# Approximate values from a learned model for known or invented materials (not calculations)

YSi/CdS (000-1) contact / ML-r²SCAN / interfacial energy: -1.79 J m⁻²